Predictions of a model fitted to DFT for known or invented materials

Calculations on La4ZnPt3 (Pmm2) with ML-r²SCAN yield a hydrostatic bulk modulus of 72 GPa.
Calculations on LaRh4B4 (P4_2/n) with ML-r²SCAN yield a hydrostatic bulk modulus of 216 GPa.
Calculations on BaCrSn2Rh3 (Amm2) with ML-r²SCAN yield a hydrostatic bulk modulus of 85 GPa.
With ML-r2SCAN+U, we obtain for V3Mo(BO4)6 (P1) a hydrostatic bulk modulus of 30 GPa.
Calculations on Sc3Pd3In (R-3m) with ML-r²SCAN yield a hydrostatic bulk modulus of 109 GPa.
Calculations on BaBiTaO6 (P-31c) with ML-r²SCAN yield a hydrostatic bulk modulus of 74 GPa.
Calculations on Co9InY2 (P4/mmm) with ML-r²SCAN yield a hydrostatic bulk modulus of 128 GPa.
Calculations on CsZn2(BO3)Cl2 (C2/c) with ML-r²SCAN yield a hydrostatic bulk modulus of 26 GPa.